crystal	theory	remark	result
Ge0.9375Si0.0625/Sn0.125Si0.875 heterostructure on a (110) Ge substrate	ML-HSE06 + spin-orbit coupling	this method failed a lab check	conduction band offset ΔE_c (positive if lower in Si0.0625Ge0.9375) -0.31 eV
GaAs/InP0.3125As0.6875 heterostructure on a (110) GaAs substrate	ML-HSE06 + spin-orbit coupling	this method failed a lab check	conduction band offset ΔE_c (positive if lower in GaAs) -0.39 eV
ZnTe/Ga0.125Al0.875Sb heterostructure on a (001) CdS0.5Te0.5 substrate	ML-HSE06 + spin-orbit coupling	this method failed a lab check	conduction band offset ΔE_c (positive if lower in ZnTe) -0.04 eV
InAs/In0.8125Al0.1875As0.75P0.25 heterostructure on a (001) AlAs0.25Sb0.75 substrate	ML-HSE06 + spin-orbit coupling	this method failed a lab check	conduction band offset ΔE_c (positive if lower in InAs) 0.36 eV
GaAs/In0.8125Ga0.1875As0.1875P0.8125 on GaAs(001)	ML-HSE06 + spin-orbit coupling	this method failed a lab check	conduction band offset ΔE_c (positive if lower in GaAs) -0.17 eV
GaP0.25As0.75/Al0.125Ga0.875As0.25Sb0.75 heterostructure on a (001) AlAs0.5P0.5 substrate	ML-HSE06 + spin-orbit coupling	this method failed a lab check	conduction band offset ΔE_c (positive if lower in GaAs0.75P0.25) -0.11 eV
AlP/In0.25Al0.75As0.375P0.625 heterostructure on a (001) InP substrate	ML-HSE06 + spin-orbit coupling	this method failed a lab check	conduction band offset ΔE_c (positive if lower in AlP) 0.29 eV
Ga0.4375In0.5625As/In0.25Al0.6875Ga0.0625As heterostructure on a (001) In0.375Ga0.625As substrate	ML-HSE06 + spin-orbit coupling	this method failed a lab check	conduction band offset ΔE_c (positive if lower in In0.5625Ga0.4375As) 0.81 eV
AlSb0.8125As0.1875/Ga0.75Al0.25Sb heterostructure on a (001) GaSb substrate	ML-HSE06 + spin-orbit coupling	this method failed a lab check	conduction band offset ΔE_c (positive if lower in AlAs0.1875Sb0.8125) -0.14 eV
GaP/In0.3125Al0.1875Ga0.5As heterostructure on a (001) InP substrate	ML-HSE06 + spin-orbit coupling	this method failed a lab check	conduction band offset ΔE_c (positive if lower in GaP) -0.07 eV
GaSb0.9375As0.0625/GaSb0.125As0.875 heterostructure on a (001) GaAs0.125Sb0.875 substrate	ML-HSE06 + spin-orbit coupling	this method failed a lab check	conduction band offset ΔE_c (positive if lower in GaAs0.0625Sb0.9375) -0.63 eV
Sn0.125Ge0.875/Si0.125Ge0.78125Sn0.09375 heterostructure on a (001) Ge substrate	ML-HSE06 + spin-orbit coupling	this method failed a lab check	conduction band offset ΔE_c (positive if lower in Ge0.875Sn0.125) 0.10 eV